Machine-learning estimates, not calculations

Formula & Space group & System & Functional & Remark & Result \\
\hline
4H-SiC & P63mc & Be on Si's site next to S on Si's site & ML-HSE06 & shallow levels aren't counted & location of ε(-1/-2) above the valence band edge 3.08 eV \\
fluorite CaF2 & - & Ca interstitial next to interstitial Cu & ML-estimated HSE06 & shallow levels aren't counted & +4/+3 charge-state transition energy above the VBM 2.67 eV \\
Hf0.5Zr0.5O2 in hafnia's polar orthorhombic form, with Hf and Zr in alternate (001) planes & - & K on Hf's site next to La on Hf's site & ML-estimated HSE06 & shallow levels aren't counted & transition level above valence band (-2/-4) 1.89 eV \\
rutile GeO2 & P42/mnm & Sb_Ge-Sc_Ge complex & ML-HSE06 & shallow levels aren't counted & +1/0 level relative to the VBM 0.21 eV \\